Machine-learning estimates, not calculations

| Formula | Theory | Remark | Work of separation [J/m²] |
|---|---|---|---|
| Cu2ZnSnS4 (001) on Bi2GeO5 (100) | ML-predicted r2SCAN+rVV10 | - | 0.9 |
| LiI (100) on CrN (100) | ML-predicted r2SCAN+rVV10 | - | 0.5 |
| Ga (001) on Sb2Te3 (0001) | ML-predicted r2SCAN+rVV10 | this method failed a lab check: work of separation | 0.6 |
| Ni3Si (110) on trigonal SiO2 (10-10) | ML-predicted r2SCAN+rVV10 | this method failed a lab check: work of separation | 2.6 |
| Ni3Sn4 (100) on AlInP2 (001) [zincblende (100)] | ML-predicted r2SCAN+rVV10 | this method failed a lab check: work of separation | 2.1 |
| ZrSi2 (021) on Co2MnSn (111) | ML-predicted r2SCAN+rVV10 | - | 4.1 |
| Fm-3m Rb2SnCl6(110) on Pm-3m KMgH3(110) | ML-predicted r2SCAN+rVV10 | - | 0.3 |
| P42/mnm RuO2(100) on Fm-3m Ir(100) | ML-predicted r2SCAN+rVV10 | - | 2.8 |
| ScPd3 (111) on monoclinic MoO2 (100) | ML-predicted r2SCAN+rVV10 | - | 2.2 |
| rhombohedral GeTe (11-20) on TbN (100) | ML-predicted r2SCAN+rVV10 | - | 0.8 |
| Al (110) on BaCu4S3 (010) | ML-predicted r2SCAN+rVV10 | this method failed a lab check: work of separation | 0.7 |
| YB6 (110) on BAs (110) | ML-predicted r2SCAN+rVV10 | this method failed a lab check: work of separation | 1.8 |